Estimates, from a fitted model

# ML-estimated Poisson's ratio ν; ML-estimated average volume per atom [Å^3]; ML-estimated highest zone-center phonon frequency [cm⁻¹]; ML-estimated thermal conductivity [W/(cm K)]; ML-estimated formation enthalpy [eV/atom]
RuSiNi, 0.32 12.1 430 0.071 -0.51
Al3.68Ni0.32C3, 0.22 11.2 860 0.11 -0.31
PtTiNb, 0.33 16.3 280 0.12 -0.65
NbScCN, 0.20 11.2 670 0.32 -1.42
Sc$_4$Te, 0.26 24 250 0.074 -0.66
Ru3C2 [Ia-3], 0.31 10.7 710 0.21 0.11
tetragonal Au$_2$CoBaO$_5$ [P4/mbm, no. 127], 0.33 14.2 660 0.027 -1.25
ordered AlAs$_{0.25}$P$_{0.75}$, 0.27 21 450 0.26 -0.76
V$_{0.2}$Ta$_{0.8}$C$_{0.98}$, 0.22 10.8 720 0.26 -0.69
Gd$_2$BaDy$_2$Te$_7$, 0.27 33 180 0.0072 -1.67
Mn$_{0.92}$Co$_{0.08}$, 0.23 12.6 310 0.080 -0.07
Tl2Cu3S6O18, 0.28 13.8 1200 0.017 -1.29
FeMg$_2$, 0.26 18.0 310 0.19 0.03
ScN$_2$, 0.25 10.0 1100 0.23 -1.16
DyP$_6$Ru$_3$, 0.25 15.3 480 0.061 -0.80
SeCN6H3, 0.32 11.9 3700 0.021 0.28